# Neural-network predictions

Within ML-r2SCAN+rVV10, Ca2Cd5OSe6Te4 (space group P-42c, #112) (T/K = 300) is found to have a lattice thermal diffusivity α_L of 0.6 mm²/s.
Within ML-r2SCAN, As6Ca10O24S (space group P-3, #147) (T/K = 300) is found to have a lattice thermal diffusivity α_L of 0.6 mm²/s.
HoK2La3Rb2S8 (space group R-3, #148) (T/K = 300) was studied in ML-r2SCAN+rVV10, where its lattice thermal diffusivity α_L equals 1.8 mm²/s.
BLi7O11P2V (space group C2/c, #15) (T/K = 300) was studied in ML-r2SCAN, where its lattice thermal diffusivity α_L equals 1.5 mm²/s.
Within ML-r2SCAN+rVV10, AsBiTe3 (space group P-31m, #162) (T/K = 300) is found to have a lattice thermal diffusivity α_L of 0.9 mm²/s.
Within ML-r2SCAN, RbSc3F10 (space group P63mc) (at 300 K) is found to have a lattice thermal diffusivity α_L of 0.6 mm²/s.
Within ML-r2SCAN+rVV10, F2H4N2Sn (space group C2/m, #12) (T/K = 300) is found to have a lattice thermal diffusivity α_L of 2.9 mm²/s.
Au(SO4)2 (space group C2/m) (at 300 K) was studied in ML-r2SCAN+rVV10, where its lattice thermal diffusivity α_L equals 1.4 mm²/s.
Within ML-r2SCAN, AsNaO6Sr3 (space group R-3c, #167) (T/K = 300) is found to have a lattice thermal diffusivity α_L of 2.1 mm²/s.
AgS3ScSr (space group P2_1/m, #11) (T/K = 300) was studied in ML-r2SCAN, where its lattice thermal diffusivity α_L equals 0.8 mm²/s.
Ba2Cl17MnZr6 (space group I4/m, #87) (T/K = 300) was studied in ML-r2SCAN+rVV10, where its lattice thermal diffusivity α_L equals 0.4 mm²/s.
Be2CdO8P2 (space group P1, #1) (T/K = 300) was studied in ML-r2SCAN, where its lattice thermal diffusivity α_L equals 1.5 mm²/s.
BaMg5O6 (space group C2, #5) (T/K = 300) was studied in ML-r2SCAN, where its lattice thermal diffusivity α_L equals 1.3 mm²/s.
Ni3O6Pd (space group R3, #146) (T/K = 300) was studied in ML-r2SCAN+U, where its lattice thermal diffusivity α_L equals 6 mm²/s.
O5PdS (space group P-1, #2) (T/K = 300) was studied in ML-r2SCAN, where its lattice thermal diffusivity α_L equals 1.6 mm²/s.
Within ML-r2SCAN+rVV10, CaSe4Y2 (space group P2/m, #10) (T/K = 300) is found to have a lattice thermal diffusivity α_L of 3.8 mm²/s.
CaCuO8W2 (space group P2/c, #13) (T/K = 300) was studied in ML-r2SCAN, where its lattice thermal diffusivity α_L equals 1.1 mm²/s.
GdLaO8V2 (space group I-4m2, #119) (T/K = 300) was studied in ML-r2SCAN, where its lattice thermal diffusivity α_L equals 2.4 mm²/s.
Within ML-r2SCAN+rVV10, Mo2WS6 (space group C2/m) (at 300 K) is found to have a lattice thermal diffusivity α_L of 32 mm²/s.
Rb2TeI6 (space group Fm-3m) (at 300 K) was studied in ML-r2SCAN+rVV10, where its lattice thermal diffusivity α_L equals 0.31 mm²/s.
Fe3N4Sc (space group P-43m, #215) (T/K = 300) was studied in ML-r2SCAN, where its lattice thermal diffusivity α_L equals 15 mm²/s.
Ga2SnTe4 (space group I-4, #82) (T/K = 300) was studied in ML-r2SCAN+rVV10, where its lattice thermal diffusivity α_L equals 0.8 mm²/s.
Within ML-r2SCAN+rVV10, CuGaMg2Te4 (space group I-42m, #121) (T/K = 300) is found to have a lattice thermal diffusivity α_L of 5 mm²/s.
Within ML-r2SCAN+U, F5Mo3O2 (space group Immm, #71) (T/K = 300) is found to have a lattice thermal diffusivity α_L of 5 mm²/s.
Within ML-r2SCAN+U, GeV2F12 (space group P21) (at 300 K) is found to have a lattice thermal diffusivity α_L of 0.5 mm²/s.
K2YbP4O12 (space group I-4) (at 300 K) was studied in ML-r2SCAN, where its lattice thermal diffusivity α_L equals 0.5 mm²/s.
O9P3Y (space group P2_1/c, #14) (T/K = 300) was studied in ML-r2SCAN, where its lattice thermal diffusivity α_L equals 0.7 mm²/s.
MgSc5Al7P2O24 (space group C2) (at 300 K) was studied in ML-r2SCAN, where its lattice thermal diffusivity α_L equals 2.6 mm²/s.
Within ML-r2SCAN, Cu2MnSe4Sn (space group P2_1/m, #11) (T/K = 300) is found to have a lattice thermal diffusivity α_L of 1.4 mm²/s.
Within ML-r2SCAN, Ag2BiGaS4 (space group Pmn2_1, #31) (T/K = 300) is found to have a lattice thermal diffusivity α_L of 0.38 mm²/s.
BaFSbSr (space group P4/nmm, #129) (T/K = 300) was studied in ML-r2SCAN+rVV10, where its lattice thermal diffusivity α_L equals 1.9 mm²/s.
Within ML-r2SCAN+rVV10, Ba6Se5Te (space group C2/m, #12) (T/K = 300) is found to have a lattice thermal diffusivity α_L of 4 mm²/s.